Learned estimates of DFT results for possibly hypothetical materials.

crystal  space group  method  remark  result
Tm3FeSc2  P-3m1  ML-r2SCAN meta-GGA  4f levels left out  predicted band-gap energy 0.00 eV
B4 K1 Mg1  P6/mmm  ML-r2SCAN, from the Fermi surface  -  ⟨ωp⟩ 4.94 eV